Rough figures, taken from calculations and perturbed at random

Q: What does approximate HSE give for the complex formed by a vacancy on the Al sublattice and Hf on the Al site (V_{Al}–Hf_{Al}) in rhombohedral LaAlO3 in No. 167 (remark: the host may rearrange around Hf_Al–v_Al(+1))?
A: The (+1/-2) defect level above the top of the valence band is 0.83 eV.

Q: What does approximate HSE give for Ca on the Hf site (Ca_{Hf}) in baddeleyite-type HfO2 (remark: the host may rearrange around Ca_Hf(0))?
A: The (0/-2) defect level above the top of the valence band is 1.09 eV.

Task: estimate the approximate HSE result for Ti on Al's site next to Y on Al's site in α-Al2O3 in R-3c.
Answer: (-1/-2) defect level above the top of the valence band 8.18 eV

Q: What does approximate HSE give for Zr on Y's site next to a vacancy of Y in cubic Y2O3 in Ia-3 (remark: the host may rearrange around Zr_Y–v_Y(+2); the host may rearrange around Zr_Y–v_Y(+1))?
A: The (+2/+1) defect level above the top of the valence band is 0.59 eV.

Q: What does approximate HSE give for the complex formed by B on the Ga site and antisite As on the Ga sublattice (B_{Ga}–As_{Ga}) in zinc-blende GaAs in No. 216?
A: The (+2/+1) defect level above the top of the valence band is 0.34 eV.

Q: What does approximate HSE give for P on Si's site next to interstitial O in 4H-SiC in P63mc?
A: The (+1/-1) defect level above the top of the valence band is 1.95 eV.

Q: What does approximate HSE give for the complex formed by interstitial Cu and Mg on the Si site (Cu_{i}–Mg_{Si}) in alpha-quartz SiO2 in No. 154 (remark: Mg_Si–Cu_i(+1) can rearrange into a lower defect; Mg_Si–Cu_i(0) can rearrange into a lower defect; Mg_Si–Cu_i can rearrange into a lower defect)?
A: The (+1/0) defect level above the top of the valence band is 1.14 eV.

Task: estimate the approximate HSE result for the complex formed by Si on the Hf site and Ga on the Hf site (Si_{Hf}–Ga_{Hf}) in HfZrO4 in No. 7 (alloy in an ordered configuration) (remark: some electrons of Ga_Hf–Si_Hf(-3) may be the host's own).
Answer: (-1/-3) defect level above the top of the valence band 5.04 eV

Q: What does approximate HSE give for B on Si's site next to In on Si's site in diamond cubic Si in Fd-3m?
A: The (0/-1) defect level above the top of the valence band is 0.21 eV.

Task: estimate the approximate HSE result for the complex formed by Li on the Ga site and Li on the Ga site (Li_{Ga}–Li_{Ga}) in beta-Ga2O3 in No. 12.
Answer: (0/-1) defect level above the top of the valence band 2.16 eV

Q: What does approximate HSE give for the complex formed by Ti on the Hf site and F on the O site (Ti_{Hf}–F_{O}) in HfSiO4 in No. 141?
A: The (0/-1) defect level above the top of the valence band is 5.71 eV.